Machine-learning estimates, not calculations

tetragonal Pd₄S(100)/orthorhombic P(010) by ML-estimated r²SCAN+rVV10 (remark: this method failed a lab check: work of separation) -> work of separation 2.07 J/m²
B2 HoHg(111)/hexagonal Ta₃AlC₂(0001) by ML-estimated r²SCAN+rVV10 -> work of separation 3.36 J/m²
hexagonal Ru(101̄0)/tetragonal TiAlN₂(001) [rock salt (100)] by ML-estimated r²SCAN+rVV10 -> work of separation 3.86 J/m²
I4/mmm In(101) on Im-3m Nb(100) by ML-estimated r²SCAN+rVV10 -> work of separation 2.88 J/m²
trigonal HfTe₂(0001)/rhombohedral Ga₂O₃(101̄1) by ML-estimated r²SCAN+rVV10 (remark: this method failed a lab check: work of separation) -> work of separation 0.4 J/m²
R-3m Sr2NBr(10-14) on F-43m ZnTe(110) by ML-estimated r²SCAN+rVV10 -> work of separation 0.66 J/m²
orthorhombic perovskite BaTiO₃(010)/tetragonal CuGaS₂(101) by ML-estimated r²SCAN+rVV10 -> work of separation 1.1 J/m²
Zn(0001)/TiO2-terminated BaTiO₃(001) by ML-estimated r²SCAN+rVV10 (remark: this method failed a lab check: a work of adhesion's change between two substrates) -> work of separation 0.81 J/m²
I-43d Bi4Si3O12(100) on P63mc CdSe(11-20) by ML-estimated r²SCAN+rVV10 -> work of separation 0.36 J/m²
cubic CoSi(100)/CsCl-type TbMg(100) by ML-estimated r²SCAN+rVV10 -> work of separation 3.2 J/m²
Pu2C3-type Y₂C₃(110)/rhombohedral KYS₂(101̄4) by ML-estimated r²SCAN+rVV10 (remark: this method failed a lab check: work of separation) -> work of separation 1.08 J/m²
NiAl(110)/AlPO₄(101̄2) by ML-estimated r²SCAN+rVV10 (remark: this method failed a lab check: a work of adhesion's change between two substrates) -> work of separation 0.73 J/m²
Ir(111)/BaSO₄(100) by ML-estimated r²SCAN+rVV10 (remark: this method failed a lab check: a work of adhesion's change between two substrates) -> work of separation 0.57 J/m²
pyrite-type PdAs₂(100)/inverse perovskite Ti₃InN(110) by ML-estimated r²SCAN+rVV10 -> work of separation 3.46 J/m²
I-42d CdSnAs2(101) on Pnma SnS(100) by ML-estimated r²SCAN+rVV10 -> work of separation 0.28 J/m²
cubic SrHg(100)/B2 TlCl(100) by ML-estimated r²SCAN+rVV10 (remark: this method failed a lab check: work of separation) -> work of separation 0.55 J/m²